Properties predicted by machine learning (not calculations)

Task: estimate the ML-r²SCAN+rVV10 result for monolayer tin selenide contacted by graphite.
Answer: W<sub>ad</sub> (unrelaxed) 0.3 J/m²

Q: What does ML-r²SCAN+U give for TiCd2TeO7 (P1)?
A: The hole effective mass is 4 m_0.

Q: What does ML-r²SCAN+rVV10 with HSE06 band edges give for monolayer WSi<sub>2</sub>N<sub>4</sub> contacted by copper(100) (remark: this method failed a lab check)?
A: The Schottky barrier to the conduction band is 0.7 eV.

Task: estimate the ML-r²SCAN+U result for BeFe<sub>3</sub>O<sub>16</sub>P<sub>4</sub> (Pmn2<sub>1</sub>).
Answer: estimated E<sub>g</sub> 1.7 eV

Q: What does ML-r2SCAN meta-GGA give for PtRu<sub>2</sub>Ta<sub>3</sub> (Cmmm)?
A: The estimated E<sub>g</sub> is 0.0 eV.

Task: estimate the ML-DD-RSH-CAM result for an interstitial lithium atom (Li<sub>i</sub>) in GST124 (GeSb<sub>2</sub>Te<sub>4</sub>) (R3m) (remark: further charges may be stable).
Answer: (+/0) charge transition level above the VBM 0.3 eV

Task: estimate the ML-r²SCAN with HSE06 band edges result for Sc5Si3 on ZnO(10-10) (remark: this method failed a lab check).
Answer: Schottky barrier to the conduction band -0.2 eV

Q: What does ML-r²SCAN+rVV10 give for a film of iridium(111) on fluorite-type strontium fluoride (111) (remark: this method failed a lab check)?
A: The interfacial work of separation is 0.5 J/m².

Q: What does ML-r²SCAN+rVV10 give for Fm-3m neodymium monotelluride (100) on a Cmcm BaPd(010) substrate (remark: this method failed a lab check)?
A: The interfacial work of separation is 0.7 J/m².

Task: estimate the ML model of a dielectric-dependent hybrid + spin-orbit coupling result for potassium niobate/strontium hafnate grown on KTaO<sub>3</sub>(001) (remark: this method failed a lab check).
Answer: E<sub>v</sub>(KNbO<sub>3</sub>) - E<sub>v</sub>(SrHfO<sub>3</sub>) 0.4 eV

Q: What does ML-r²SCAN+rVV10 with HSE06 band edges give for a film of P4/nmm TaMoN(001) on P-3m1 neodymium oxide (0001) (remark: this method failed a lab check; 4f levels left out)?
A: The Schottky barrier to the conduction band is 1.1 eV.

Q: What does ML-r2SCAN meta-GGA give for Cu<sub>7</sub>Pt<sub>4</sub> (P-1)?
A: The bulk elastic modulus is 198 GPa.